Estimated by a model fitted to DFT

surrogate r2SCAN+rVV10 run on monoclinic HfTe3(001)/tetragonal Ga2Te5(121) interface (remark: this method failed a lab check: work of separation) finished: work of separation = 0.26 J/m2
surrogate r2SCAN+rVV10 run on Ia-3 Sc2O3(100) on Fd-3m ZnAl2S4(100) finished: work of separation = 2.14 J/m2